Q: What does ML-r2SCAN give for tetragonal intermetallic MnPt6Ti in P4/mmm, no. 123?
A: The stiffness matrix element C11 is 339 GPa.

Task: estimate the ML-r2SCAN result for tetragonal intermetallic Bi4AuAl3 in P4/mmm, no. 123.
Answer: stiffness matrix element C11 75 GPa

Task: estimate the ML-r2SCAN+rVV10 result for orthorhombic bismuth chloride in Pmna, no. 53.
Answer: stiffness matrix element C11 36 GPa

Q: What does ML-r2SCAN give for monoclinic titanium rhodium nitride (Ti2Rh2N3) in C2/m, no. 12?
A: The stiffness matrix element C11 is 398 GPa.

Task: estimate the ML-r2SCAN+U result for monoclinic lanthanum chromite in P21/c, no. 14.
Answer: stiffness matrix element C11 290 GPa

Task: estimate the ML-r2SCAN result for cubic niobium aluminum carbide (Nb3Al3C) in Fd-3m, no. 227.
Answer: stiffness matrix element C11 349 GPa

Q: What does ML-r2SCAN give for cubic copper cadmium germanide (CuCdGe) in F-43m, no. 216?
A: The stiffness matrix element C11 is 114 GPa.

Task: estimate the ML-r2SCAN result for tetragonal intermetallic VCuMg2 in P4/mmm, no. 123.
Answer: stiffness matrix element C11 147 GPa